Estimated by a model fitted to DFT

Crystal & Theory & Remark & Work of interfacial separation [J m-2] \\
\hline
MoN (11-20) (P63mc) deposited on TiRe (111) (Pm-3m) & ML-r²SCAN+rVV10 & - & 4.5 \\
R-3 CrCl3(0001) on I41/amd Mg2NF(001) & ML-r²SCAN+rVV10 & - & 0.33 \\
TiAl3 (112) (I4/mmm) deposited on TaSb2 (001) (C2/m) & ML-r²SCAN+rVV10 & - & 3.1 \\
TiAl3 (001) (I4/mmm) deposited on TiC (100) (Fm-3m) & ML-r²SCAN+rVV10 & - & 2.91 \\
Zn2SnO4 (001) (Imma) [spinel (100)] deposited on MgTe2O5 (110) (Pbcn) & ML-r²SCAN+rVV10 & - & 1.24 \\
TaB (010) (Cmcm) deposited on V3Si (110) (Pm-3n) & ML-r²SCAN+rVV10 & - & 5.49 \\
Fm-3m ZrB12(111) on Fm-3m Rb2S(111) & ML-r²SCAN+rVV10 & this method failed a lab check: work of separation & 0.63 \\
CuS2 (100) (Pa-3) deposited on Al2O3 (100) (C2/m) & ML-r²SCAN+rVV10 & this method failed a lab check: work of separation & 0.39 \\
Fd-3m Ge(110) on Pm-3m Mg3NF3(100) & ML-r²SCAN+rVV10 & - & 0.57 \\
TiH2 (112) (I4/mmm) deposited on SrSb2O6 (11-20) (P-31m) & ML-r²SCAN+rVV10 & this method failed a lab check: work of separation & 3.04 \\
MgPd (111) (Pm-3m) deposited on Sn2S3 (001) (Pnma) & ML-r²SCAN+rVV10 & this method failed a lab check: work of separation & 1.45 \\
DyH2 (111) (Fm-3m) deposited on ZrO2 (110) (P21/c) & ML-r²SCAN+rVV10 & this method failed a lab check: work of separation & 1.5 \\